Crystal; Symmetry; Theory; ε_s
orthorhombic N5Si3Y; P2_12_12_1, no. 19; ML-r2SCAN; 14.3
hexagonal CuDy3Se7Si; P6_3, no. 173; ML-r2SCAN; 16.0
SrCa2Yb6O12; P31; ML-r2SCAN; 18.3
cubic cadmium beryllium selenide CdBe3Se4; P-43m, no. 215; ML-HSEsol; 8.2
orthorhombic lithium gold sulfide Li3AuS2; Ibam, no. 72; ML-r2SCAN; 9.3
orthorhombic potassium silver aluminum antimonide K2AgAlSb2; Ibam, no. 72; ML-r²SCANh; 12.4
CaFeTi(AsO4)3; R3c; ML-r²SCAN+U and HSE06; 12.8
orthorhombic Ag2CdGeO4; Pmn2_1, no. 31; ML-r²SCAN and HSE06; 9.7
orthorhombic strontium copper nickel fluoride SrCuNi2F8; Cmmm, no. 65; ML-r²SCAN+U and HSE06; 6.6
TaTl2InGa2S8; Pm; ML-r²SCAN and HSE06; 21.3
orthorhombic rubidium bismuth titanium oxide RbBiTi2O6; Pmn2_1, no. 31; ML-r²SCAN+U, with HSE06's ε∞; 34.9
tetragonal indium chromium oxide In19CrO20; P4_2/mmc, no. 131; ML-r²SCAN+U, with PBEsol+U's ε∞; 11.6